Machine-learning estimates, not calculations

When K on Hf's site next to interstitial C in monoclinic HfO2 is calculated with surrogate HSE06, the binding energy (attraction positive) for K_Hf(-3) + C_i(0) → K_Hf–C_i(-3) is 1.03 eV.

We ran ML-estimated HSE06 on substitutional Y on the Zr sublattice next to a Co interstitial in zircon (ZrSiO4) and found that its Fermi-level-dependent binding energy at the valence band's top is 1.13 eV.

When the C_S-Li_i complex in 2H-WS2 [P63/mmc] is calculated with estimated HSE06, the neutral complex dissociation energy is 1.88 eV.

When Ba substituting for Ga next to an O_i interstitial in zinc-blende GaAs is calculated with estimated HSE06, the charge-neutral pair binding energy is 0.45 eV.

We ran ML-HSE06 on a complex of P substituting for Si and Li at an interstitial site at nearest-neighbour separation in α-quartz SiO2 and found that its fixed-charge binding energy (q = -2) is 0.44 eV.

When interstitial Cu next to substitutional K on the Si site in diamond cubic Si [Fd-3m] is calculated with ML-estimated HSE06, the charge-neutral pair binding energy is 1.51 eV.

We ran ML-predicted HSE06 on a complex of As on the N site and a missing Al atom in wurtzite AlN [P63mc] and found that its binding energy at E_F = the conduction band's bottom is 1.55 eV.

When substitutional C on the O site paired with one Ti atom in place of a host Mg atom at nearest-neighbour distance in rock-salt MgO is calculated with ML-estimated HSE06, the defect-pair binding energy for C_O(0) + Ti_Mg(+2) → C_O–Ti_Mg(+2) is 0.86 eV.

We ran ML-predicted HSE06 on one Sc atom in place of a host Si atom and Be on the C sublattice on neighbouring sites in 4H-SiC and found that its binding energy (positive if they attract) (Be_C(+1) + Sc_Si(0) → Be_C–Sc_Si(+1)) is 1.8 eV.

When a nearest-neighbor pair of substitutional Si on the N sublattice and Re in place of one Si atom in beta-Si3N4 is calculated with ML-estimated HSE06, the energy gain upon Re_Si(+2) + Si_N(+1) → Re_Si–Si_N(+3) is 0.41 eV.

We ran surrogate HSE06 on B on In's site next to Ge on In's site in bixbyite In2O3 and found that its binding energy, neutral complex from neutral partners is 0.17 eV.

When a C_i interstitial next to a F_i interstitial in β-Ga2O3 [C2/m] is calculated with ML-predicted HSE06, the association energy for C_i(0) + F_i(-1) → C_i–F_i(-1) is 0.61 eV.

When the As_O-Nb_Zr complex in monoclinic ZrO2 is calculated with ML-predicted HSE06, the pair binding energy at total charge 0 is 0.8 eV.

When Y on Zr's site next to a vacancy of Hf in Hf0.5Zr0.5O2 in hafnia's polar orthorhombic form, with Hf and Zr in alternate (001) planes is calculated with ML-predicted HSE06, the neutral binding energy is 0.95 eV.

We ran estimated HSE06 on As on Ge's site next to Pt on Ge's site in diamond-cubic Ge [Fd-3m] and found that its pair binding energy (As_Ge(+1) + Pt_Ge(-1) → As_Ge–Pt_Ge(0)) is 0.59 eV.

When a complex of an Al_Sn substitution and K in place of one Sn atom in α-SnO is calculated with ML-predicted HSE06, the reaction energy gain for Al_Sn(+1) + K_Sn(-1) → Al_Sn–K_Sn(0) is 0.54 eV.

When an extra K atom between lattice sites directly beside a single Ge atom replacing Zn in wurtzite ZnO [P63mc] is calculated with surrogate HSE06, the energy released by the reaction Ge_Zn(+1) + K_i(+1) → Ge_Zn–K_i(+2) is -0.46 eV.

When a single Li interstitial paired with substitutional Sb on the Ga site at nearest-neighbour distance in crystalline InGaZnO4, with Ga and Zn ordered in rows is calculated with ML-predicted HSE06, the stabilization energy of the pair in Sb_Ga(+2) + Li_i(+1) + 2 e⁻ → Sb_Ga–Li_i(+1) is -0.55 eV.

We ran ML-estimated HSE06 on a complex of Al in place of one Ge atom and Fe at a Ge site in rutile GeO2 and found that its binding energy (positive if they attract) (between neutral defects) is 1.07 eV.

We ran surrogate hybrid DFT (HSE06) on vanadium at an interstitial site complexed with N at an interstitial site in theta-alumina and found that its E$_{bind}$ (energy cost of separating the pair) for N$_{\mathrm{i}}$ (q = -1) + vanadium$_{\mathrm{i}}$ (q = 0) ⇌ (N$_{\mathrm{i}}$-vanadium$_{\mathrm{i}}$) (q = -1) is 0.76 eV.

When a nearest-neighbor pair of a vacant O site and Li substituting for Be in wurtzite BeO [P63mc] is calculated with ML-HSE06, the binding energy for Li_Be(-1) + v_O(-2) → Li_Be–v_O(-3) is -0.67 eV.

When a nearest-neighbor pair of an extra, interstitial C atom and Sc at a Si site in zinc-blende SiGe [F-43m] (an ordered alloy) is calculated with estimated HSE06, the binding energy (attraction positive) for Sc_Si(-1) + C_i(0) → Sc_Si–C_i(-1) is 0.54 eV.

We ran estimated HSE06 on the Fe_Sr-Mo_Ti pair in tetragonal SrTiO3 and found that its energy gain upon Fe_Sr(-1) + Mo_Ti(+1) → Fe_Sr–Mo_Ti(0) is 0.17 eV.

When a nearest-neighbor pair of an extra, interstitial sodium atom and substitutional silicon on the boron sublattice in bulk hexagonal BN is calculated with surrogate HSE06, the energy gain upon Si_B(0) + Na_i(+1) → Si_B–Na_i(+1) is 0.48 eV.